Machine-learning estimates.

When monoclinic LuTiO3Br (space group C2/m, monoclinic) is calculated with ML-r2SCAN meta-GGA, the shear modulus is 39.6 GPa.
We ran ML-r2SCAN meta-GGA on Sn(SeO3)2 (space group P1) (remark: without LO-TO splitting) and found that its highest-frequency Γ mode without LO–TO splitting is 870 cm-1.
We ran ML-GW (G0W0@HSE06) on orthorhombic Y5Sn2Se2 (space group Cmce, orthorhombic) and found that its predicted VBM–CBM gap is 0.20 eV.
We ran ML-r2SCAN meta-GGA on Cu and Cd on each other's sites in CuCdGeO4 (space group Pnma) (charge: 0) and found that its energy cost of swapping two nearby atoms is 0.95 eV.
When tetragonal BaPdGeSn2 (space group I4mm, tetragonal) is calculated with ML-HSE06 hybrid DFT, the predicted VBM–CBM gap is 0.00 eV.
When amorphous Ti53Te47 oxide is calculated with ML-r2SCAN meta-GGA (remark: a learned potential made the glass), the static relative permittivity is 25.0.
When tetragonal SrMn(SeO4)2 (space group I-4m2, tetragonal) is calculated with ML-r2SCAN+U (remark: without LO-TO splitting), the highest-frequency Γ mode without LO–TO splitting is 910 cm-1.
We ran ML-r2SCAN meta-GGA on a (111)-oriented surface of orthorhombic Hf3Cr2Ge6 (space group Pmmn, orthorhombic) and found that its specific surface energy is 1.36 J m-2.
We ran ML-r2SCAN meta-GGA on a (023)-oriented surface of orthorhombic Ti4ScN2 (space group Cmcm, orthorhombic) and found that its workfunction is 3.58 eV.
We ran ML-r2SCAN+rVV10 on Pm-3m FeNi3(111) on F-43m AlSb(111)B (remark: this method failed a lab check) and found that its W_sep is 2.46 J m-2.
We ran ML-r2SCAN+rVV10 on amorphous Ge32Te31Se37 (remark: a learned potential made the glass) and found that its formation energy E_f is -0.07 eV atom⁻¹.
When orthorhombic MgB7(011) contacted by AuCu3-type TmIn3(100) is calculated with ML-r2SCAN+rVV10 with HSE06 band edges (remark: this method failed a lab check; 4f levels left out), the Schottky barrier Φ_n is 1.11 eV.
We ran ML-r2SCAN+rVV10 on the AuAl2(111)/1L PdSe2 junction and found that its unrelaxed interfacial cleavage energy is 2.08 J m-2.
When monoclinic Mg8Pd2In (space group C2/m, monoclinic) is calculated with ML-r2SCAN meta-GGA, the formation energy per atom is -0.32 eV atom⁻¹.
We ran ML-r2SCAN meta-GGA on the (100) surface of Hf9Mn6Ag15S40 (space group Cmcm) and found that its specific surface energy is 0.45 J m-2.
When C in the Al matrix (T = 650 K) is calculated with ML-r2SCAN meta-GGA, the GB segregation free energy is -0.47 eV.
We ran ML-r2SCAN with HSE06 band edges on a film of ZrZn on ZnO(000-1) (remark: this method failed a lab check) and found that its Schottky barrier Φ_n is 0.04 eV.
When Cs2GeOSeS (space group C2/m) (at 300 K) is calculated with ML-r2SCAN meta-GGA, the lattice thermal conductivity κ_l in the absence of isotopic disorder is 0.57 W/m·K.
When a (01-15)-oriented surface of rhombohedral ordered Sr0.5Ca0.5HgO2 (space group R-3m, rhombohedral) is calculated with ML-r2SCAN meta-GGA, the specific surface energy is 0.52 J m-2.
We ran ML-r2SCAN meta-GGA on tetragonal Ba5Gd3AgRuO9 (space group P4/nmm, tetragonal) and found that its formation energy per atom is -2.72 eV atom⁻¹.
We ran ML-r2SCAN+rVV10 with HSE06 band edges on rhombohedral RbNdSe2(0001) contacted by fcc Ag(111) (remark: this method failed a lab check; 4f levels left out) and found that its Schottky barrier Φ_n is 2.49 eV.
We ran ML-r2SCAN meta-GGA on monoclinic Y3Zr3N4 (space group C2/m, monoclinic) and found that its formation energy per atom is -1.54 eV atom⁻¹.
We ran ML-r2SCAN+U on monoclinic Ba2MgUS3O3 (space group P21/c, monoclinic) and found that its bulk modulus is 60 GPa.
When orthorhombic La6TiMn2Ir3N6 (space group Immm, orthorhombic) is calculated with ML-HSE06 hybrid DFT, the predicted VBM–CBM gap is 0.00 eV.
When orthorhombic CaNi5Ga7 (space group Imm2, orthorhombic) is calculated with ML-r2SCAN meta-GGA, the Drude plasma frequency is 3.45 eV.
We ran ML-r2SCAN+rVV10 on TeSe glass (atomic ratio Te:Se = 70:30) (remark: a learned potential made the glass) and found that its gravimetric density is 5.43 g/cc.
When cubic VMo2Cr (space group F-43m, cubic) is calculated with ML-r2SCAN meta-GGA, the electrical resistivity at 300 K is 7.6 micro-ohm cm.
When a (001)-oriented surface of monoclinic Li2PdH3 (space group C2/m, monoclinic) is calculated with ML-BEEF-vdW, on RPBE's structures, the H adsorption energy (BEEF-vdW) is 0.26 eV.
We ran ML-HSE06 hybrid DFT on Mg2PaPuO8 (space group Cmmm) and found that its formation energy per atom is -2.79 eV atom⁻¹.
When Pt3Sn(111) on a MgWO4(010) substrate is calculated with ML-r2SCAN+rVV10 (remark: this method failed a lab check), the W_sep is 0.64 J m-2.
We ran ML-r2SCAN with hybrid band edges on the GaN/amorphous Ga2Zr2Te7 interface (remark: a learned potential made the glass; this method failed a lab check) and found that its conduction-edge offset (Ga2Zr2Te7 relative to GaN) is 0.85 eV.
When P6/mmm TaB2(10-11) on Cmcm YBO3(100) is calculated with ML-r2SCAN+rVV10 with HSE06 band edges (remark: this method failed a lab check), the Schottky barrier Φ_n is 3.05 eV.